- 1L ZrS3 supported on Sn(101): ML-r2SCAN+rVV10 unrelaxed work of separation 0.34 J/m²